Q: What does ML-r2SCAN+rVV10 give for amorphous (Ta2O5)0.636(Nb2O5)0.121(Al2O3)0.112(SiO2)0.131 (remark: a learned potential made the glass)?
A: The E is 86 GPa.

Q: What does ML-r2SCAN+rVV10 give for indium monoselenide (0001) [P-6m2]/copper (100), coincidence cell 2 (remark: this method failed a lab check)?
A: The work of separation per unit area is 0.92 J m-2.

Task: estimate the ML model of the study of a defect (r2SCAN, against HSE06's band edges) result for Li on Sc's site in YSc3O6 [Ia-3] (remark: further charges may be stable).
Answer: defect formation energy (DFE) with EF at the center of the band gap, under defect-favoring growth conditions 0.53 eV

Task: estimate the ML-r2SCAN+rVV10 result for tetragonal Ag1 Ga1 Mg2 Te4(110) [I-42m].
Answer: surface energy per unit area 0.45 J m-2

Task: estimate the ML model of a dielectric-dependent hybrid + spin-orbit coupling result for NaSbO3/CaSnO3 on SrTiO3(001) (remark: this method failed a lab check).
Answer: valence band offset of NaSbO3 with respect to CaSnO3 -0.11 eV

Q: What does ML-DFT (r2SCAN) give for triclinic Bi7 O24 Ti6 Y1 [P1]?
A: The shear modulus of elasticity is 54 GPa.

Q: What does ML-r2SCAN and r2SCAN+rVV10 give for trigonal Ga2 Mg2 Se5 [P-3m1]?
A: The high-frequency dielectric constant is 6.24.

Q: What does ML-r2SCAN with hybrid band edges give for the Y0.9Si0.1O1.55/1L-MoS2 insulator-semiconductor interface (remark: a learned potential made the glass; this method failed a lab check)?
A: The conduction band offset (CBO, Y0.9Si0.1O1.55 relative to MoS2) is 3.51 eV.

Q: What does ML-r2SCAN+rVV10 with HSE06 band edges give for a KYS2 (10-14)/CsAgO (110) stack?
A: The valence band offset of KYS2 with respect to CsAgO is 0.73 eV.

Q: What does ML-DFT (r2SCAN) give for orthorhombic Ag4 Cu3 Zn1 [Immm]?
A: The ωp is 8.05 eV.

Q: What does an ML model of the study of a defect (r2SCAN, against HSE06's band edges) give for interstitial H in Ba2BiI [R-3m] (remark: further charges may be stable)?
A: The defect formation energy (DFE) with EF at the center of the band gap, under defect-favoring growth conditions is 1.09 eV.

Q: What does ML-r2SCAN+rVV10 with HSE06 band edges give for a film of tantalum (110) on sodium tantalate (120) (orthorhombic perovskite type)?
A: The φBn is -0.03 eV.

Task: estimate the ML-DFT (r2SCAN) result for amorphous (Y2O3)0.359(Al2O3)0.35(SiO2)0.291 (remark: a learned potential made the glass).
Answer: energy of formation -3.39 eV/atom

Task: estimate the ML-r2SCAN+rVV10 result for LaCuO3 (01-12)/sodium telluride (111) (remark: this method failed a lab check).
Answer: work of separation per unit area 1.53 J m-2

Task: estimate the ML-r2SCAN+rVV10 with HSE06 band edges result for PrCd (100) on top of copper aluminum ditelluride (001) (remark: this method failed a lab check; 4f levels left out).
Answer: φBn 1.30 eV

Task: estimate the ML-DFT (r2SCAN) result for tetragonal Ca3 Ni1 Rh1 Zn1 [P4_2/mnm].
Answer: estimated energy gap 0.00 eV

Q: What does ML-DFT (r2SCAN) give for tetragonal Os1 Ra1 Sc2 [P4/nmm]?
A: The formation enthalpy is -0.19 eV/atom.

Q: What does ML-r2SCAN with HSE06's shift give for amorphous Ta23Sb62Se15 (at.%) (remark: a learned potential made the glass; this method failed a lab check)?
A: The estimated optical band gap Eg from the Tauc plot is 0.96 eV.

Task: estimate the ML-DFT (r2SCAN) result for TaO(VO4) [P4/n].
Answer: high-frequency dielectric constant 4.92

Task: estimate the ML-DD-RSH-CAM result for lithium in an interstitial position in orthorhombic Au2 O7 S2 [Pmmm] (remark: further charges may be stable).
Answer: charge-state transition level (+/0) referenced to the VBM 2.89 eV

Task: estimate the ML-DFT (r2SCAN) result for orthorhombic SrNb2O6 (strontium metaniobate) [Pnma].
Answer: average linear thermal expansion coefficient at 300 K 9.0 ppm/°C

Task: estimate the ML-hybrid DFT (HSE06) result for tetragonal Ca1 Ge1 Te2 [I4_1/amd].
Answer: estimated energy gap 1.46 eV

Q: What does ML-r2SCAN+rVV10 with HSE06 band edges give for the selenium self-interstitial in orthorhombic Cd4 S1 Se3 [Pmm2] (remark: further charges may be stable)?
A: The charge-state transition level (+/0) referenced to the VBM is 0.36 eV.

Task: estimate the ML-DFT (r2SCAN) result for orthorhombic Ba1 Sr1 Zn5 [Pnma].
Answer: K0 40.7 GPa

Q: What does ML-r2SCAN+rVV10 give for amorphous (Al2O3)0.83(Y2O3)0.17 (remark: a learned potential made the glass)?
A: The gravimetric density is 3.56 g/cm^3.

Task: estimate the ML-r2SCAN+rVV10 with HSE06 band edges result for a La4Ti3O12 (0001)/AlGa3N4 (010) [wurtzite (11-20)] stack.
Answer: valence band offset of La4Ti3O12 with respect to AlGa3N4 -1.70 eV

Q: What does ML-hybrid DFT (HSE06) give for interstitial H in AgCd2GaS4 [I-42m] (remark: further charges may be stable)?
A: The charge-state transition level (+/0) referenced to the VBM is 2.04 eV.

Task: estimate the ML model of a dielectric-dependent hybrid + spin-orbit coupling result for the lead titanate/K0.5Ag0.5Ta0.5Nb0.5O3 heterojunction grown on SrHf0.5Ge0.5O3(001) (remark: this method failed a lab check).
Answer: conduction band offset of K0.5Ag0.5Ta0.5Nb0.5O3 with respect to PbTiO3 -0.13 eV

Q: What does ML-HSE06 + spin-orbit coupling give for the In0.4375Al0.375Ga0.1875As0.9375P0.0625/In0.5625Al0.4375P heterojunction grown on GaAs(001) (remark: this method failed a lab check)?
A: The conduction band offset of In0.5625Al0.4375P with respect to In0.4375Al0.375Ga0.1875As0.9375P0.0625 is 0.16 eV.

Task: estimate the ML-HSE06 + spin-orbit coupling result for the Al0.6875Ga0.3125As0.4375P0.5625/Zn0.625Cd0.375S0.5Se0.5 heterojunction grown on GaAs(001) (remark: this method failed a lab check).
Answer: conduction band offset of Zn0.625Cd0.375S0.5Se0.5 with respect to Al0.6875Ga0.3125As0.4375P0.5625 -0.33 eV

Q: What does ML-r2SCAN+U give for orthorhombic Cr2 Ge1 O4 [Fddd] (T = 300 K)?
A: The monoisotopic lattice thermal conductivity is 14.2 W m⁻¹ K⁻¹.

Q: What does ML-DFT (r2SCAN) give for the (22-1) surface of Sr8O7(O2) [C2/c] (from the bulk band edges)?
A: The ionization potential is 3.80 eV.